Machine-learning estimates for known or invented materials (not first-principles results).

[ML-r2SCAN] Hf2GaCu in No. 123: shear modulus of elasticity = 46.6 GPa
[ML-r2SCAN with HSE06 band edges] TiSiO4 in F-43m, N on O's site, in the growth that favours it most (remark: further charges may be stable): ΔHf (EF = E_VBM + Eg/2) = 2.67 eV
[ML-r2SCAN+rVV10] C9H7NS in No. 19, (100) facet, from the bulk band edges: ionisation energy = 5.30 eV
[ML-DD-RSH-CAM] Ba3Sc4O9 in R-3m, Zr on Sc's site (remark: further charges may be stable): (+/0) thermodynamic transition level above the valence band edge = 5.30 eV
[ML-r2SCAN+U] Ba2CaZnFe2F12 in No. 163, absolute temperature 300 K: κL (isotopically pure) = 1.33 W/(m·K)
[ML-HSE06] BaFeCuZr2 in No. 119: predicted electronic band gap = 0.00 eV
[ML-r2SCAN+rVV10] In2Bi2Te5 in No. 115: formation energy per atom = -0.24 eV atom⁻¹
[ML-r2SCAN+U] KFe(SeO3)2 in No. 164, (01-13) facet, from the bulk band edges: ionisation energy = 6.69 eV
[ML-r2SCAN+rVV10] monolayer MoTe2 on PdBi2: work of separation without relaxation = 0.35 J/m^2
[an ML model of a dielectric-dependent hybrid+SOC] SrZrxSn1−xO3 (x = 0.75)/Ba0.5Ca0.5Zr0.25Hf0.75O3 heterojunction, pseudomorphic on CaZr0.75Ti0.25O3(001) (remark: this method failed a lab check): ΔEv (SrZr0.75Sn0.25O3 relative to Ba0.5Ca0.5Zr0.25Hf0.75O3) = -0.07 eV
[ML-r2SCAN+rVV10] Zn2CdS3 in No. 36 (remark: without LO-TO splitting): ω_max(Γ) = 328 cm-1
[ML-r2SCAN] largely disordered Hf3Rh on amorphous Al2O3 (remark: a learned potential made the glass): ideal work of separation with unrelaxed surfaces = 4.09 J/m^2
[ML-HSE06] Ca7Mg22Si8N30 in No. 88: predicted electronic band gap = 3.44 eV
[ML-r2SCAN] Y2TiTaN4 in No. 10: bulk modulus = 238 GPa
[ML-r2SCAN+rVV10] Sr2MgH6 in No. 2: predicted electronic band gap = 3.28 eV
[ML-r2SCAN] a-HfO2 with a SbSi3 metal gate (remark: a learned potential made the glass; this method failed a lab check): effective work function = 3.80 eV
[ML-r2SCAN+rVV10 with HSE06 band edges] LaZn(100)/La3TaO7(001) (remark: this method failed a lab check): barrier height ΦBn = 0.74 eV
[ML-r2SCAN with HSE06 band edges] ScRh3/AlAs(001) interface (remark: this method failed a lab check): barrier height ΦBn = 0.72 eV
[ML-r2SCAN with hybrid band edges] a-Sc0.8In0.2S1.09N0.27/monolayer WSe2 heterojunction (remark: a learned potential made the glass; this method failed a lab check): electron tunneling barrier = 0.88 eV
[ML-r2SCAN] TiNi3Si8 in Pm-3m, (111) surface: WF = 4.69 eV
[ML-r2SCAN, from the Fermi surface] cubic Pt3Al: ⟨ωp⟩ = 4.85 eV
[ML-r2SCAN] Hf6Re7Ge4C3N2 in C222, (130) surface: WF = 4.17 eV
[ML-r2SCAN+rVV10 with HSE06 band edges] Fm-3m BaO(100) on P-3m1 CaZn2As2(10-11): ΔEv (BaO relative to CaZn2As2) = -2.61 eV
[ML-HSE06] Ca3UFe6O13 in No. 2: predicted electronic band gap = 1.41 eV